compound, space group, system, theory, remark, result
PuPtBa2O6, C2/m, -, ML-r2SCAN, without LO-TO splitting, top zone-centre optical mode 692 1/cm
Li2Ba2NpS5, C2/m, "Ba on Li's site, in the growth that favours it most", ML-r²SCAN+rVV10 with HSE06 band edges, further charges may be stable, formation energy for E_F in the middle of the band gap 1.2 eV
CuIrFeSi, F-43m, -, ML-r2SCAN, -, estimated E_g 0.0 eV
niobium diselenide/1L tin selenide junction, -, -, ML-r²SCAN+rVV10 with HSE06 band edges, this method failed a lab check, Schottky barrier Φ_n 1.6 eV
Ta4Sr5O14, Amm2, -, ML-r2SCAN, -, estimated E_g 0.0 eV
aluminum phosphide/In0.4375Al0.1875Ga0.375As heterojunction on a (001) InP substrate, -, -, ML-HSE06+SOC, this method failed a lab check, E_c(In0.4375Al0.1875Ga0.375As) - E_c(AlP) 0.0 eV
"crystalline TiIrN2 gate on a-HfO2, interfacial oxygen 4.5 nm⁻²", -, -, ML-r2SCAN, a learned potential made the glass; this method failed a lab check, effective work function of the metal on the dielectric 5.1 eV
C10H17IO5, P21, -, ML-r2SCAN, -, bulk modulus K 10 GPa
a-Al22Ge36S42, -, -, ML-r²SCAN+rVV10, a learned potential made the glass, formation energy per atom -0.6 eV atom⁻¹
Ta3MgS4, P63/mmc, -, ML-r2SCAN, -, G 85 GPa
Sc4Ru5Sb, I4/m, (310) surface, ML-r2SCAN, -, surface formation energy 2.1 J m⁻²
"a-GaLaOxNy (Ga:La = 53:47, O:N = 67:33)", -, -, ML-HSE06, a learned potential made the glass, estimated gap with tail states 3.4 eV